Learned estimates of DFT results (not first-principles results):

When Ba3Pt(SeHf)3 (space group Pmm2) is calculated with ML-r2SCAN, the universal anisotropy index is 0.77.

When Zr26In6Ga2Ru (space group P4/mmm) is calculated with ML-r2SCAN, the universal anisotropy index is 0.53.

We ran ML-r2SCAN on Ni3RhSi2 (space group Pmc21) and found that its universal anisotropy index is 0.73.

When Zr4Al3B6 (space group P63/mmc) is calculated with ML-r2SCAN, the universal anisotropy index is 0.215.

We ran ML-r2SCAN+rVV10 on Ru2OSe2 (space group C2/m) and found that its universal anisotropy index is 2.39.

We ran ML-r2SCAN+rVV10 on La6IrSe3As2 (space group C2/m) and found that its universal anisotropy index is 0.77.

When ZrBe2B2 (space group I4/mmm) is calculated with ML-r2SCAN, the universal anisotropy index is 0.29.

When ScInFe14O24 (space group I212121) is calculated with ML-r2SCAN, the universal anisotropy index is 0.208.